Input parameters for Zr0.99Pu0.01H2: ML-estimated mean atomic volume = 9.17 Å³